Machine-learning estimates for real and hypothetical materials (not calculations)

[ML-r²SCAN] crystalline CuRh/a-ZrO2 interface (remark: a learned potential made the glass): ideal work of separation with unrelaxed surfaces = 1.26 J m⁻²
[ML-r2SCAN+rVV10 with HSE06 band edges] Tl(0001) on an orthorhombic perovskite-structured NaTaO3(010) substrate: electron barrier height = 0.43 eV
[ML-r²SCAN] Tb5Si16Cu5 (#63): ΔH_f = -0.42 eV atom⁻¹
[ML-r²SCAN] KNaNdNbSe5 (#129): electronic part of the relative permittivity (ε_el) = 6.04
[ML-r2SCAN+rVV10] NbS2/monolayer GeS junction: work of separation without relaxation = 0.40 J m⁻²
[ML-r2SCAN+rVV10] rhombohedral RbTmO2(0001) on tetragonal CdAs2(110) (remark: this method failed a lab check): work of separation W_sep = 0.72 J m⁻²
[ML-HSE06+SOC] AgCoZnGeTe4 (C2/c): m_e* = 0.64 m_0
[ML-r2SCAN+D3] Te59As30Se11 glass (remark: a learned potential made the glass): ΔE_f = 0.10 eV atom⁻¹
[ML-HSE06] AgLaSiS4 (#82), V_Ag (remark: further charges may be stable): (+/0) CTL above the VBM = 0.24 eV
[ML-r²SCAN] amorphous Si72Y19Ti9 oxide (remark: a learned potential made the glass): predicted band gap E_g including band-tail states = 3.55 eV
[ML-r2SCAN+rVV10 with HSE06 band edges] tetragonal SnO2(100) on a cubic InAs(110) substrate: hole barrier from SnO2 into InAs = -2.82 eV
[ML-r²SCAN] Ta2Rh3Zn (#164): unscreened plasma frequency = 3.23 eV